Predictions of a model fitted to DFT for possibly hypothetical materials (not first-principles results):

ML-r2SCAN+U gives paired Cr-on-Mg and Mg-on-Cr antisites in Mg24CrV5O30 in P-1, no. 2 (charge: 0) a ΔE for site exchange of a nearby atom pair of 0.2 eV. ML-r2SCAN+U predicts that paired Ca-on-As and As-on-Ca antisites in CaAs2O4 in P2_1/c, no. 14 (charge: 0) has a ΔE for site exchange of a nearby atom pair of 2.2 eV. ML-DFT (r2SCAN) predicts that paired Co-on-W and W-on-Co antisites in Co5Si2Ni4B3W3 in P2_1/m, no. 11 (charge: 0) has a ΔE for site exchange of a nearby atom pair of 1.0 eV. ML-DFT (r2SCAN) gives paired Zn-on-In and In-on-Zn antisites in InZnSe in Pnma, no. 62 (charge: 0) a ΔE for site exchange of a nearby atom pair of 0.9 eV.